# Predictions of a model fitted to DFT for real and hypothetical materials (not calculations)

Q: What does ML-r2SCAN give for a neutral O monovacancy (V_O) in Zr3SiO8 (I-42m, tetragonal) (O-rich conditions)?
A: The formation energy is 6.2 eV.

Task: estimate the ML-r2SCAN+rVV10 result for AgNbSiS4 (P2/m, monoclinic) (remark: without LO-TO splitting).
Answer: highest zone-center phonon 528 cm⁻¹

Task: estimate the ML-r2SCAN result for BaLu2O4 (Pnma, orthorhombic).
Answer: hole mass 2.9 m_e

Task: estimate the ML-r2SCAN+rVV10 with HSE06 band edges result for the Pm-3m SrZrO3(110)/P4_2/mnm SnO2(100) heterojunction.
Answer: valence offset (film less substrate) 0.5 eV

Q: What does ML-r2SCAN give for Ti4Nb4Ru (Fmmm)?
A: The formation energy is -0.1 eV per atom.

Task: estimate the ML-r2SCAN result for Ti6Co2C (I2_12_12_1, orthorhombic).
Answer: formation energy -0.4 eV per atom

Q: What does ML-r2SCAN give for a dilute Ba solute in Al (P63/mmc)?
A: The heat of solution from its element is 2.8 eV.

Task: estimate the ML-r2SCAN+rVV10 result for 45.5TiO2–13.6Al2O3–22.7SiO2–18.2HfO2 glass (mol%) (remark: a learned potential made the glass).
Answer: density 4.4 g/cm³

Task: estimate the ML-r2SCAN+rVV10 result for Mg(0001) on Al-terminated 211 MAX-type Ti2AlN(0001) (remark: this method failed a lab check).
Answer: work of separation 1.7 J/m²

Task: estimate the ML-r2SCAN result for Sc2Pt4AlSi3 (P-4m2, tetragonal).
Answer: estimated band gap 0.0 eV

Task: estimate the ML-r2SCAN+rVV10 result for 2L-MnO (remark: this method failed a lab check).
Answer: work of separation 0.43 J/m²

Q: What does ML-r2SCAN+U, with HSE06's ε∞ give for Ca3Mg2MnSn3O12 (Cc)?
A: The static dielectric constant is 13.

Q: What does ML-r2SCAN give for Fe83B8Ni4In5 glass (remark: a learned potential made the glass)?
A: The formation energy is 0.1 eV/atom.

Task: estimate the ML-r2SCAN+rVV10 result for the (101) surface of Na2AgCl3 (Pnma) (from the bulk band edges).
Answer: ionization energy 6.0 eV

Task: estimate the ML-r2SCAN+rVV10 result for the (117) surface of Ba2SeF2 (Fddd).
Answer: surface energy 0.5 J/m²

Q: What does ML-r2SCAN give for a (001) slab of Yb2Al3O7 (Pmm2, orthorhombic)?
A: The surface energy is 1.4 J/m².